TeS (space group P1), neutral S vacancy, S-rich; ML-r²SCAN+rVV10; defect formation energy 0.68 eV
amorphous Si26.3Mg5.9Zr4.8O52.2N10.7; ML-r²SCAN with HSE06's shift (remark: a learned potential made the glass; this method failed a lab check); predicted Tauc optical gap 4.74 eV